ML estimates for real and hypothetical materials (not simulated directly):

[ML-r2SCAN+SOC] CuCoZnLiH7 (space group P-1): spin-splitting parameter α of the valence band = 0.0000 eV Å